Estimated by a model fitted to DFT

Crystal & System & Method & Energy gain upon Se_O(+2) + Be_i(+2) → Se_O–Be_i(+4) [eV] \\
\hline
monoclinic HfO2 & Se_O-Be_i pair & estimated HSE06 & -0.59 \\